Machine-learning estimates, not calculations

Compound  Space group  System  Theory  Remark  +2/+1 thermodynamic level (from VBM) [eV]
monoclinic HfO2  P21/c  Zr-on-Hf substitution as a nearest neighbour of a single Ni interstitial  ML-HSE06  shallow levels aren't counted  2.24